Y2Sc2PS3 in C2/m by ML-DFT (r2SCAN) -> predicted band gap 0.00 eV
a-In₁₃Sn₃Ge₃₉Se₄₅ (at.%) by ML-DFT (r2SCAN) (remark: a learned potential made the glass) -> static dielectric constant 25.9
BaCr₂O(AsO₄)₂ in Pnma by ML-r2SCAN+U -> electron effective mass 3.6 electron masses
gallium titanium vanadium telluride (GaTiV₃Te₈) in Imma by ML-hybrid DFT (HSE06) -> predicted band gap 0.00 eV
Ag₂ZnSnS₄(110)/GaPO₄(101̄0) stack by ML-r2SCAN+rVV10 with HSE06 band edges -> valence offset (film less substrate) 4.34 eV
Re (rhenium) in P6₃/mmc, isolated Sr solute atom by ML-DFT (r2SCAN) -> heat of solution from its element 5.72 eV
Fm-3m Xe(110) on P-4m2 CdZnTe2(112) [zincblende (110)] by ML-r2SCAN+rVV10 with HSE06 band edges -> valence offset (film less substrate) -2.91 eV
ScTaO₄(010)/SnSe(100) (Pnma) stack by ML-r2SCAN+rVV10 with HSE06 band edges -> valence offset (film less substrate) -3.34 eV
LiGaTeS in Cc by ML-r2SCAN and r2SCAN+rVV10 -> electronic permittivity 5.78
ZrH/GaSb(100) Schottky junction by ML-DFT (r2SCAN) -> interface energy 0.00 J/m²
amorphous La82Ta18 oxynitride with 32% N by ML-r2SCAN+rVV10 (remark: a learned potential made the glass) -> density 6.70 g/cm³
sodium titanium tungsten nitride (NaTi₂W₂N₅) in R3̄m by ML-DFT-PBEsol -> shear modulus 146 GPa
calcium aluminum tungsten oxide (Ca₄Al₆WO₁₆) in I4̄ by ML-DFT (r2SCAN) -> electronic permittivity 2.64
HfSi₂/O-terminated diamond(100) Schottky junction by ML-r2SCAN with HSE06 band edges (remark: this method failed a lab check) -> electron barrier 2.96 eV
KBi(HAsO3)2 in P-1 by ML-hybrid DFT (HSE06) -> electronic permittivity 3.22
Al3Os on amorphous Al2O3 by ML-DFT (r2SCAN) (remark: a learned potential made the glass) -> unrelaxed work of separation 1.77 J/m²